Surrogate-model predictions

Task: estimate the ML-predicted HSE06 result for Al on Si's site next to S on N's site in β-Si3N4 (P63/m).
Answer: pair binding energy (neutral defects, positive = bound) 4.89 eV

Q: What does estimated HSE06 give for Ga on La's site next to Ti on La's site in hexagonal La2O3 (P-3m1)?
A: The pair binding energy (Ga_La^{2-} + Ti_La^{0} ⇌ (Ga_La-Ti_La)^{2-}, positive = bound) is 0.32 eV.

Q: What does estimated HSE06 give for a nearest-neighbor Si_Zr–Sr_Hf pair in ZrHfO4 (Pc) (ordered alloy structure)?
A: The pair binding energy (Si_Zr^{0} + Sr_Hf^{0} ⇌ (Si_Zr-Sr_Hf)^{0}, positive = bound) is 1.54 eV.

Q: What does ML-HSE06 give for a nearest-neighbor La_Hf–Re_Hf pair in monoclinic HfO2 (P2_1/c)?
A: The pair binding energy (La_Hf^{-} + Re_Hf^{+} ⇌ (La_Hf-Re_Hf)^{0}, positive = bound) is 0.42 eV.

Task: estimate the ML-estimated HSE06 result for a nearest-neighbor B_Sc–Re_Sc pair in cubic Sc2O3.
Answer: pair binding energy (B_Sc^{0} + Re_Sc^{2+} ⇌ (B_Sc-Re_Sc)^{2+}, positive = bound) 0.69 eV

Task: estimate the estimated HSE06 result for a nearest-neighbor O_Ge–P_Ge pair in zinc-blende SiGe (ordered alloy structure).
Answer: pair binding energy (neutral defects, positive = bound) 0.84 eV

Task: estimate the ML-estimated HSE06 result for a nearest-neighbor Al_Mg–Ge_Mg pair in periclase (MgO).
Answer: pair binding energy (p-type limit, EF = Ev, positive = bound) -0.66 eV

Q: What does surrogate HSE06 give for Al on Zn's site next to Li on In's site in InGaZnO4 (P2/m) (an ordered alloy)?
A: The pair binding energy (Al_Zn^{+} + Li_In^{0} ⇌ (Al_Zn-Li_In)^{+}, positive = bound) is 0.13 eV.

Task: estimate the surrogate HSE06 result for a nearest-neighbor Sc_Hf–Ni_i pair in zircon-type HfSiO4.
Answer: pair binding energy (Sc_Hf^{-} + Ni_i^{2-} ⇌ (Sc_Hf-Ni_i)^{3-}, positive = bound) -0.53 eV

Task: estimate the ML-estimated HSE06 result for a nearest-neighbor C_Zr–H_i pair in m-ZrO2.
Answer: pair binding energy (C_Zr^{0} + H_i^{-} ⇌ (C_Zr-H_i)^{-}, positive = bound) 2.76 eV

Task: estimate the surrogate HSE06 result for substitutional C adjacent to vanadium in an interstitial position in diamond cubic Si.
Answer: pair binding energy (EF = Ev + Eg/2, positive = bound) 0.08 eV

Task: estimate the surrogate HSE06 result for an Y-on-Cu substitution adjacent to vanadium in an interstitial position in cuprite Cu2O.
Answer: pair binding energy (Y_Cu^{0} + vanadium_i^{0} ⇌ (Y_Cu-vanadium_i)^{0}, positive = bound) 0.83 eV

Task: estimate the ML-HSE06 result for a nearest-neighbor Al_Zn–Na_i pair in wurtzite ZnO (P6_3mc).
Answer: pair binding energy (n-type limit, EF = Ec, positive = bound) -0.55 eV

Q: What does ML-predicted HSE06 give for a nearest-neighbor F_S–Mg_W pair in tungstenite (WS2) (P6_3/mmc)?
A: The pair binding energy (F_S^{+} + Mg_W^{2-} ⇌ (F_S-Mg_W)^{-}, positive = bound) is 2.32 eV.

Q: What does ML-predicted HSE06 give for a nearest-neighbor Si_In–Ti_In pair in zinc-blende InP?
A: The pair binding energy (EF = Ev + Eg/2, positive = bound) is -0.29 eV.

Q: What does ML-predicted HSE06 give for a nearest-neighbor Au_C–Sc_C pair in diamond (C)?
A: The pair binding energy (Au_C^{0} + Sc_C^{0} ⇌ (Au_C-Sc_C)^{0}, positive = bound) is 5.3 eV.